Surrogate-model predictions

## Au(110)/CdAs$_{2}$O$_{6}$(10$\bar{1}$0)
surrogate r2SCAN+rVV10 results
remark: this method failed a lab check: work of separation
work of separation W$_{sep}$: 0.89 J/m²

## MgCu$_{2}$(110)/KNdS$_{2}$(10$\bar{1}$4)
surrogate r2SCAN+rVV10 results
remark: this method failed a lab check: work of separation
work of separation W$_{sep}$: 1.06 J/m²

## Cu(111)/MoP$_{2}$(010)
surrogate r2SCAN+rVV10 results
work of separation W$_{sep}$: 2.11 J/m²

## CuAu(001)/PdCoO$_{2}$(01$\bar{1}$2)
surrogate r2SCAN+rVV10 results
work of separation W$_{sep}$: 2.32 J/m²

## Sr$_{2}$Ru$_{3}$O$_{10}$(10$\bar{1}$)/HfN(100)
surrogate r2SCAN+rVV10 results
work of separation W$_{sep}$: 4.38 J/m²

## Na(110)/V$_{8}$N(100)
surrogate r2SCAN+rVV10 results
work of separation W$_{sep}$: 1.34 J/m²

## Al(111) bonded to PbF$_{2}$(111)
surrogate r2SCAN+rVV10 results
remark: this method failed a lab check: a work of adhesion's change between two substrates
work of separation W$_{sep}$: 0.92 J/m²

## hexagonal Co(10$\bar{1}$1)/MgTe$_{2}$O$_{5}$(010)
surrogate r2SCAN+rVV10 results
remark: this method failed a lab check: work of separation
work of separation W$_{sep}$: 1.23 J/m²

## Nb$_{2}$AlC(0001)/Na$_{3}$Sb(10$\bar{1}$0)
surrogate r2SCAN+rVV10 results
remark: this method failed a lab check: work of separation
work of separation W$_{sep}$: 1.28 J/m²

## Y$_{5}$Si$_{3}$(0001)/TbZn(111)
surrogate r2SCAN+rVV10 results
work of separation W$_{sep}$: 2.6 J/m²

## CuAu(101) on TiO2(100) (rutile structure)
surrogate r2SCAN+rVV10 results
remark: this method failed a lab check: a work of adhesion's change between two substrates
work of separation W$_{sep}$: 0.68 J/m²

## In(101)/Th$_{3}$N$_{4}$(01$\bar{1}$5)
surrogate r2SCAN+rVV10 results
remark: this method failed a lab check: work of separation
work of separation W$_{sep}$: 0.85 J/m²

## PdCoO$_{2}$(0001)/HfTe$_{2}$(0001)
surrogate r2SCAN+rVV10 results
work of separation W$_{sep}$: 2.1 J/m²

## Os(10$\bar{1}$0)/PbSe(100)
surrogate r2SCAN+rVV10 results
remark: this method failed a lab check: work of separation
work of separation W$_{sep}$: 2.19 J/m²

## Fd-3m LiZn(111) on Pnma IrSi(011)
surrogate r2SCAN+rVV10 results
work of separation W$_{sep}$: 2.31 J/m²

## TiTe$_{2}$(0001)/ScN(100)
surrogate r2SCAN+rVV10 results
remark: this method failed a lab check: work of separation
work of separation W$_{sep}$: 0.65 J/m²

## Fm-3m Ag(100) on Pm-3m ZrIr3(100)
surrogate r2SCAN+rVV10 results
work of separation W$_{sep}$: 3.76 J/m²

## P6/mmm CoSn(20-21) on I-42d CuInS2(101)
surrogate r2SCAN+rVV10 results
remark: this method failed a lab check: work of separation
work of separation W$_{sep}$: 1.31 J/m²

## hexagonal GaN(10$\bar{1}$0)/GaTe(20$\bar{1}$)
surrogate r2SCAN+rVV10 results
work of separation W$_{sep}$: 0.32 J/m²

## Mo(110)/Ge$_{2}$As$_{2}$Te$_{5}$(0001)
surrogate r2SCAN+rVV10 results
remark: this method failed a lab check: work of separation
work of separation W$_{sep}$: 2.09 J/m²

## V$_{3}$Sn(111)/hexagonal CdS(10$\bar{1}$0)
surrogate r2SCAN+rVV10 results
remark: this method failed a lab check: work of separation
work of separation W$_{sep}$: 2 J/m²

## fcc Co(100)/NiS(02$\bar{2}$1)
surrogate r2SCAN+rVV10 results
work of separation W$_{sep}$: 2.75 J/m²

## Im-3m Ta(110) on Fd-3m LuRh2(111)
surrogate r2SCAN+rVV10 results
work of separation W$_{sep}$: 5.24 J/m²

## RuTe$_{2}$(110)/ZnF$_{2}$(100)
surrogate r2SCAN+rVV10 results
work of separation W$_{sep}$: 0.56 J/m²